Estimates, from a fitted model

# ML-estimated forbidden gap [eV]; ML-estimated shear modulus [GPa]; ML-estimated Young's modulus [GPa]; ML-estimated static relative permittivity
FeO$_{6}$Sm$_{3}$, 2.83 61 160 17.0
Sr6EuN9 (Cmcm), 0.55 33.3 80 15.3
orthorhombic MnC5KO5 (Cmcm, #63), 3.31 18.3 47 5.7
Ga$_{0.7}$In$_{0.3}$Se, 1.70 17.5 44 11.5
Mn$_{0.8}$Zn$_{0.2}$Ga$_{2}$Se$_{4}$ (I-4), 2.54 21.7 55 10.0
TlMgS$_{4}$P (P2$_{1}$/m), 2.82 13.6 34 12.7
ScP$_{0.85}$V$_{0.15}$O$_{4}$ (I4$_{1}$/amd), 4.53 75 200 11.1
Si$_{0.85}$Ge$_{0.15}$O$_{2}$ (P4$_{2}$/mnm), 7.46 202 500 11.5
CuFPtS$_{2}$, 1.04 29.3 76 11.7
Sn$_{0.48}$Ca$_{0.52}$S, 1.57 27.5 67 26.0
Rb$_{1.84}$Cs$_{0.16}$Ag$_{2}$GeS$_{4}$, 2.82 12.0 31 8.9
RbSbSr, 1.31 11.0 28 11.1
Ga$_{0.9}$Al$_{0.1}$P (P6$_{3}$mc), 2.28 52 130 11.1
Ga4Na2Se7, 2.61 12.3 33 9.5
Cd$_{3}$As$_{0.83}$P$_{1.17}$, 0.27 23.5 61 22.5
CsSb$_{2}$S$_{3.84}$O$_{0.16}$, 1.99 10.8 27 25.5
Ag$_{3}$Al$_{2}$InSe$_{6}$, 2.08 16.1 44 8.9
Ca$_{0.23}$Al$_{1.77}$O$_{3}$, 7.30 115 290 11.6
Ga$_{2}$Rb$_{3}$Sb$_{3}$, 0.89 9.0 23 12.0
Ca$_{0.2}$Mg$_{0.8}$O, 7.08 109 260 10.9
La$_{3}$N$_{9}$OSi$_{5}$ (Pbcm), 4.02 90 230 15.7
Cs$_{3}$Pr$_{0.8}$La$_{0.2}$Cl$_{6}$, 6.26 6.7 18 7.3
BaHf$_{4}$N$_{7}$Y, 2.29 110 270 33.5
Li$_{0.5}$Zn$_{0.54}$Ge$_{1.46}$B$_{0.5}$N$_{3}$, 3.80 97 240 9.8
CaH$_{4}$N$_{2}$, 4.48 19.3 49 6.6
In$_{0.94}$Ga$_{0.06}$N (P6$_{3}$mc), 1.04 60 150 12.7
Mg$_{1.7}$Cd$_{0.3}$Si$_{0.44}$Sn$_{0.55}$Bi$_{0.01}$, 0.39 35.6 80 24.1
AsClCu$_{6}$S$_{5}$, 1.55 25.9 67 10.9
N$_{2}$O$_{8}$SbTl, 3.51 11.3 28 9.2
HoTa0.4Sb0.6O4, 4.39 77 190 16.1
S$_{2}$SeYb$_{2}$ (P-3m1), 2.09 29.6 77 13.9
HfNd$_{2}$Se$_{5}$, 0.84 36.4 90 26.2